Approximate values: calculated results with some random noise added.

For the (2+/+) thermodynamic transition level above the valence band edge for a defect pair of a substitutional Al impurity at the Ga site and a N self-interstitial in alpha-GaN, the approximate r2SCAN meta-GGA value is -0.28 eV.
The short answer is that the approximate r²SCAN+rVV10 work of separation W_sep for P42/mnm TaO2(100) on Pnnm RuAs2(010) (remark: this method failed a lab check: work of separation) is 0.94 J m-2.
What does approximate r²SCAN (VASP, relaxed, spin orbit: False) give for the change in electron Schottky barrier height of the B-doped a-Hf0.50Si0.50/Si contact (sample 1, dopant on Si site 1 in plane 2, with 4 Si neighbors)? 0.48 eV.
We consider In on Ga's site next to Ti on Ga's site in beta-Ga2O3 (C2/m), for which the approximate HSE06 hybrid DFT Eb (energy released on pairing) for neutral defects is about -0.2 eV.
As for the Rh(C) alloy at 550 K, the segregation energy at the most favorable site with approximate r2SCAN meta-GGA comes out at -0.90 eV.
When R-3m Bi2Te2Se(0001) on Pnma Sb2S3(100) is treated with approximate r²SCAN+rVV10 with HSE06 band edges, the valence band offset (Bi2Te2Se relative to Sb2S3) is 0.6 eV.
At the approximate PBE0 level, the metastable (2+/+) thermodynamic transition level above the valence band edge for a defect pair of a substitutional C impurity at the O site and a substitutional Mg impurity at the Zr site in baddeleyite (ZrO2) is 3.62 eV.
